Provenance: each value below was estimated by a machine-learned model emulating the named method, and none was calculated or measured. Some random noise has been added.

In the case of a vanadium interstitial defect adjacent to a Nb interstitial defect in Si2N2O (Cmc21), the binding energy (positive if they attract) (between neutral defects) from ML-estimated HSE is about 2.4 eV.
Checked the ML-estimated HSE binding energy of the complex (> 0 is attractive) for neutral defects for a Fe–Si defect pair (Fe_Y–Si_O) in cubic yttria (Ia-3, no. 206) and got 2.8 eV.
Within ML-estimated HSE, the pair binding energy for neutral pair from neutral constituents (positive = bound) for Al incorporated on the Ti sublattice complexed with Zn incorporated on the Ti sublattice in rutile (titanium(IV) oxide) comes to 0.1 eV.
Entry for the S-S pair (S_i–S_i) in ferroelectric orthorhombic hafnium(IV) oxide: ML-estimated HSE E_bind for neutral defects (positive = bound) = about 2.0 eV.
